# Learned estimates of DFT results for materials that may not exist (not first-principles results)

[ML-DFT (r2SCAN)] KInSi2O6 (C2/c): bulk modulus B = 113 GPa